We used a machine-learned model to estimate what the named method would give for every value below; these are not calculations or measurements. Some random noise has been added.

The surrogate HSE06 prediction for the pair binding strength (energy by which the neutral pair lies below its separate neutral constituents) of one B atom in an interstitial position next to Pt at a site normally held by C in C is 4.47 eV.
Within the surrogate r2SCAN approximation, the segregation energy (energy change on moving the dopant from inside the semiconductor to its most stable interface site) for Gd5Si3 on Si(111) with B on the Si sublattice at the interface (remark: an idealized interface) takes the value about -0.9 eV.
Surrogate r2SCAN work of separation (relaxed separated slabs minus the joined interface, per unit area, with the impurity on its preferred side) for the Ag(111)/Mn5Si3-type Ti5Si3(10-10) stack with S at a coverage of 0.20 ML between the layers (remark: not checked against measurements): about 1.4 J/m².
Next is the Al3Sc(111)/VSi-ended V3Si(001) (A15 structure) interface after the addition of O impurities at 9.9e14 cm⁻² (remark: not checked against measurements), where surrogate r2SCAN puts the interfacial work of separation at 1.04 J/m².
For substitutional Fe on the Ge site in the first coordination shell of the Pt_i defect in SiGe, the binding energy (drop in energy from two distant neutral defects to one neutral pair) expected from surrogate HSE06 is 1.5 eV.
Density functional theory with surrogate r2SCAN puts the relaxed separation work for the Cu(111)/orthorhombic perovskite-type NaTaO3(010) interface with 1.3e15 atoms/cm² of C (remark: not checked against measurements) at about 0.4 J/m2.
Surrogate HSE06 | a pair of adjacent defects in InGaZnO4 comprising vanadium substituting for In and the V_Ga defect | pair binding energy (energy of the isolated neutral defects minus that of the neutral pair) | about 4.27 eV
